At the ML-r2SCAN+rVV10 level, CaGa2P2O7 [R32] shows a magnetic moment per atom of 0.000 μB/atom. At the ML-r2SCAN shifted to the HSE06 gap level, Se4OCl6 [P2_12_12_1] shows a photon energy at which the direct absorption coefficient reaches 10 μm⁻¹ of 3.18 eV. At the ML-r2SCAN+rVV10 level, RbAgPuSe3 [Cmcm] shows an estimated direct band gap of 0.41 eV. At the ML-r²SCAN level, Hf2MoGa [P4/mmm] shows a ρλ of 13.7 ×10⁻¹⁶ Ω m². According to ML-r²SCAN, TmTi5V8 [R-3c] has a reflectivity for light of wavelength 550 nm of 58.1 %. At the ML-DD-RSH-CAM level, a H interstitial (H(i)) in Bi3O2S3 [I4/mmm] (remark: further charges may be stable) shows a donor ionization energy (1+/0) of 0.01 eV. According to ML-r2SCAN+rVV10, CsKGeS3 [C2/m] has an energy separation to the next conduction band of 0.60 eV. At the ML-r2SCAN with HSE06 band edges level, F incorporated on the O sublattice (F(O)) in xenotime ErPO4 (growth conditions giving the lowest defect formation energy) (remark: further charges may be stable) shows a formation energy in the 0 charge state with the Fermi level at the valence band maximum of 2.74 eV. At the ML-r²SCAN level, TcAgZnAl2 [P-43m] shows a C12 of 99 GPa. At the ML-r2SCAN+rVV10 level, KLiZnS2 [I-4m2] shows a cohesive energy of 3.35 eV per atom. At the ML-r²SCAN level, Nb2Co2RhAu [P4_2/mmc] shows a reflectivity for light of wavelength 550 nm of 59.0 %. According to ML-r2SCAN+rVV10, a CaCu5-type YCo5(10-10)/cubic TaN(100) junction has a work function of YCo5 minus that of TaN of 1.35 eV.